Values estimated by a neural network for known or invented materials (not simulated directly):

| crystal | space group | method | K0 [GPa] |
|---|---|---|---|
| K5Sc6Sb4Te20 | R-3m | ML-r2SCAN | 22 |
| trigonal CaMg2S3 | P-3m1, #164 | ML-r2SCAN+rVV10 | 74 |
| orthorhombic ZrCuRbF7 | Cmcm, #63 | ML-r2SCAN | 51 |
| Hf2V2Pt | I4/mmm | ML-r2SCAN | 153 |
| orthorhombic PtSeO4 | Ibam, #72 | ML-r2SCAN+rVV10 | 45 |
| triclinic HgNaBr3 | P-1, #2 | ML-r2SCAN+rVV10 | 15 |
| monoclinic SrBiB2O6 | C2, #5 | ML-r2SCAN | 84 |
| orthorhombic HfYO2N | I2_12_12_1, #24 | ML-r2SCAN | 183 |